Surrogate-model predictions

We ran estimated r2SCAN+rVV10 on the TiB (101)/Na (100) interface and found that its W_sep is 1.47 J m-2.
We ran estimated r2SCAN+rVV10 on the WSi2 (110)/Pd (110) interface and found that its W_sep is 4.36 J m-2.
When the LaPb3 (110)/ZnO2H2 (001) interface is calculated with estimated r2SCAN+rVV10 (remark: this method failed a lab check: work of separation), the W_sep is 1.05 J m-2.
When the CoS2 (100)/Cu2CdSnTe4 (001) interface is calculated with estimated r2SCAN+rVV10 (remark: this method failed a lab check: work of separation), the W_sep is 0.54 J m-2.
We ran estimated r2SCAN+rVV10 on the HfN (100)/MoC (10-10) interface and found that its W_sep is 3.65 J m-2.
When the V3B4 (001)/Ta4N5 (001) interface is calculated with estimated r2SCAN+rVV10, the W_sep is 5.89 J m-2.
We ran estimated r2SCAN+rVV10 on the HfS2 (0001)/Ac2O3 (01-11) interface and found that its W_sep is 0.99 J m-2.
We ran estimated r2SCAN+rVV10 on the Gd2BiO2 (001)/ThO2 (110) interface (remark: this method failed a lab check: work of separation) and found that its W_sep is 1.97 J m-2.
When Cmcm Pd3Te2(010) on I41/amd TiO2(112) is calculated with estimated r2SCAN+rVV10 (remark: this method failed a lab check: work of separation), the W_sep is 0.75 J m-2.
We ran estimated r2SCAN+rVV10 on the SrHCl (001)/MgF2 (110) interface and found that its W_sep is 0.32 J m-2.
We ran estimated r2SCAN+rVV10 on the Cs2PbCl6 (110)/BaGeF6 (10-10) interface and found that its W_sep is 0.14 J m-2.
We ran estimated r2SCAN+rVV10 on the SiO2 (100) [P4_12_12]/MnF2 (110) interface and found that its W_sep is 1.94 J m-2.
When Pm-3m HfIr3(111) on Cmcm KCuO2(110) is calculated with estimated r2SCAN+rVV10 (remark: this method failed a lab check: work of separation), the W_sep is 1.72 J m-2.
We ran estimated r2SCAN+rVV10 on the YB4 (001)/Co2Si (100) interface and found that its W_sep is 4.62 J m-2.
We ran estimated r2SCAN+rVV10 on the ScNi2 (100)/Ag2GeO3 (001) interface (remark: this method failed a lab check: work of separation) and found that its W_sep is 3.4 J m-2.
We ran estimated r2SCAN+rVV10 on the YNi2 (111)/TiSi2 (010) [Fddd] interface and found that its W_sep is 3.67 J m-2.
When R-3m Ti5Al2C3(0001) on Fd-3m YPt2(110) is calculated with estimated r2SCAN+rVV10, the W_sep is 4.26 J m-2.
When the ThTe (110)/PdSb2 (100) interface is calculated with estimated r2SCAN+rVV10, the W_sep is 1.67 J m-2.
We ran estimated r2SCAN+rVV10 on the MoO3 (100)/Ag3AsSe3 (11-20) interface and found that its W_sep is 0.32 J m-2.
When the Pb (001)/MnP-type IrSi (011) interface is calculated with estimated r2SCAN+rVV10 (remark: this method has passed no lab check, and failed one on pairs that react), the W_sep is 1.5 J m-2.
We ran estimated r2SCAN+rVV10 on P21/m Ta2Se3(10-1) on Fm-3m PrH2(110) and found that its W_sep is 1.2 J m-2.
When the HgI2 (001)/Ca4Sb2O (001) interface is calculated with estimated r2SCAN+rVV10, the W_sep is 0.45 J m-2.
We ran estimated r2SCAN+rVV10 on the AlInN2 (010) [wurtzite (10-10)]/ZnO (0001)A interface and found that its W_sep is 2.41 J m-2.
We ran estimated r2SCAN+rVV10 on I4/m Ti4O5(101) on I4/mcm Ta5Ge3(110) and found that its W_sep is 3.48 J m-2.
We ran estimated r2SCAN+rVV10 on the Sb2S3 (100)/Na2O (110) interface and found that its W_sep is 0.62 J m-2.
When the Cu2CdSiS4 (110)/BaS (100) interface is calculated with estimated r2SCAN+rVV10, the W_sep is 0.47 J m-2.
When the Ca3SnO (110)/LaCuOSe (102) interface is calculated with estimated r2SCAN+rVV10, the W_sep is 1.13 J m-2.
We ran estimated r2SCAN+rVV10 on the Mg (0001)/Na2S (110) interface (remark: this method failed a lab check: work of separation) and found that its W_sep is 0.53 J m-2.
When the NbRuSb (110)/As2Se3 (010) interface is calculated with estimated r2SCAN+rVV10, the W_sep is 1.31 J m-2.
When Sr(111) on CoSi(001) (FeSi structure) is calculated with estimated r2SCAN+rVV10 (remark: this method has passed no lab check, and failed one on pairs that react), the W_sep is 2.07 J m-2.
We ran estimated r2SCAN+rVV10 on the YNi2 (111)/PdCoO2 (0001) interface and found that its W_sep is 5.02 J m-2.
We ran estimated r2SCAN+rVV10 on the HoTl (100)/NiGe (001) interface and found that its W_sep is 3.19 J m-2.